Machine-learning estimates, not calculations

Al2O3 (C2/m), interstitial Co atom in charge state +1, θ-phase | estimated r2SCAN | rate-limiting migration barrier 0.28 eV
InP (F-43m), interstitial S atoms in charge state -2, zinc-blende | surrogate HSE06 | rate-limiting migration barrier 1.14 eV
YOF, mobile interstitial W in charge state +3, rhombohedral | surrogate r2SCAN | migration energy 2.23 eV
SiC (P63mc), Si-site K with an adjacent Si vacancy [-3], 4H | estimated HSE06 | diffusion barrier 3.94 eV
ZrO2 (P21/c), Mn hopping via vacancies, monoclinic, on Zr's site, paired with a vacancy of Zr, charge -3 | surrogate r2SCAN | hopping barrier for long-range diffusion 2.92 eV
silicon, +2 state of diffusing Hf interstitials | ML-estimated r2SCAN | kinetic barrier to long-range diffusion 1.92 eV
CdTe, interstitial S with charge 0, zinc-blende | ML-r2SCAN | hopping barrier for long-range diffusion 0.56 eV